Machine-learning estimates for possibly hypothetical materials (not simulated directly):

Mo(110) on BaF2(110) (fluorite structure) | ML-r²SCAN+rVV10 with HSE06 band edges | n-type barrier height: 2.81 eV
Na3La2DyO6 (C2/m) | ML-r²SCAN+rVV10, without spin-orbit coupling, averaged at 300 K, over all directions | direction-averaged hole mass: 3.4 m0
amorphous SiO2/HfO2 with an oxide layer of 50% Mg and 50% Gd, at 10.9×10¹⁴ cations/cm² | ML-r²SCAN (remark: a learned potential made the glass; this method failed a lab check; the HfO2 is largely crystalline) | ΔVT: -0.399 V
Nb3Mo3Al2 (Pmm2), (100) surface | an ML model of the study of adsorption in HSE06 (starting from r²SCAN+rVV10's structures) | CO adsorption energy (HSE06): -2.50 eV
Pd7Ni2 (P-31m) | ML-r²SCAN, quasi-harmonic to first order | αV/3 at 300 K (r2SCAN): 12.9 ppm/°C
NaCa2TcH6 (Fm-3m) | ML-r²SCAN and HSE06 | ε_inf: 4.50
CsK(NO₄)₂ (P2₁/m, no. 11) | ML-HSE | predicted band gap: 4.28 eV
Al₀.₇₅Ga₀.₂₅P/InP interface on GaAs(110) | ML-HSE06+SOC (remark: this method failed a lab check) | conduction-band edge of InP above that of Al₀.₇₅Ga₀.₂₅P: -0.11 eV
ScSbF₆ (R3̄, no. 148), fluorine vacancy (V_F) | ML-DD-RSH-CAM (remark: further charges may be stable) | charge-state transition level (+1/0) referenced to the VBM: 4.82 eV
V₅Y₂Pt (I4/mmm, no. 139) | ML-r²SCAN | shear modulus: 47.1 GPa
Ti₂Ga₃/Ge(111) interface | ML-r²SCAN with HSE06 band edges (remark: this method failed a lab check) | n-type barrier height: 0.53 eV
amorphous In₁₈Si₂₉Te₅₃ | ML-r²SCAN+rVV10 (remark: a learned potential made the glass) | Young's modulus of elasticity: 25.1 GPa
Nb(111) (Im3̄m)/RbErS₂(101̄4) (R3̄m) contact | ML-r²SCAN+rVV10 with HSE06 band edges (remark: this method failed a lab check; 4f levels left out) | n-type barrier height: 0.48 eV
amorphous Al49Y24La22Ti5 oxide | ML-r²SCAN with HSE06's shift (remark: a learned potential made the glass; this method failed a lab check) | predicted Tauc-plot optical bandgap: 4.83 eV
Sr₂Ag₁₂Nb₅ (R3̄m, no. 166) | ML-r²SCAN | Drude plasma energy ħΩ_p: 2.83 eV
K₂TiAlH₄BrF₂ (P1̄, no. 2) | ML-r²SCAN | shear modulus: 10.5 GPa